Compound	Space group	Method	Predicted E_g [eV]
Sn₂V₂O	No. 139	ML-r2SCAN	0.0
Cs2RbGaF6	Fm-3m	ML-r2SCAN	7.2
Li5Hf3Se8	R-3m	ML-r2SCAN+rVV10	0.0
CdNi7C32O32	R3	ML-r2SCAN+rVV10	1.2
GdZn3O4	P-3m1	ML-r2SCAN	0.0
CsTlCl2	R-3m	ML-r2SCAN+rVV10	3.9
V₄Ti₅Mg₇O₁₆	No. 160	ML-r2SCAN+U	0.9
NaTl2UCl6	C2/m	ML-r2SCAN+U+rVV10	1.5
Bi₃Ni₂La	No. 162	ML-r2SCAN	0.0
CdV₂Na₄O₁₀	No. 2	ML-r2SCAN	2.9
YbCsP₂O₇	No. 14	ML-r2SCAN	0.9
Ag₂Ga₃InMg₄	No. 10	ML-r2SCAN	0.0